Surrogate-model predictions

* monoclinic HfO2, single N interstitial directly beside an extra F atom between lattice sites: surrogate HSE06 binding energy of the pair in charge state +2 1.42 eV
* 4H-SiC, C_i defect paired with the Au_Si substitutional defect at nearest-neighbour distance: ML-HSE06 binding energy (positive if they attract) (Au_Si(-1) + C_i(0) → Au_Si–C_i(-1)) 2.81 eV
* α-Al2O3, F-on-O substitution with O at an interstitial site as its nearest neighbour: ML-HSE06 complex binding energy, F_O(+1) + O_i(+1) → F_O–O_i(+2) -0.21 eV
* wurtzite AlN (space group P63mc), substitutional Hf on the Al site adjacent to one C atom in an interstitial position: ML-HSE06 binding energy (positive if they attract) (Fermi level at the conduction band's bottom) 1.59 eV
* wurtzite GaN (space group P63mc), first-neighbour pair formed by Na substituting for Ga and substitutional Fe on the Ga site: estimated HSE06 binding energy of the neutral pair 0.4 eV
* diamond cubic Si (space group Fd-3m), Fe_i-N_i complex: ML-predicted HSE06 binding energy for all-neutral constituents 1.46 eV
* InGaZnO4 (space group P2/m), P-on-O substitution adjacent to Nb on the In sublattice, an ordered alloy: estimated HSE06 charge-neutral pair binding energy 1.93 eV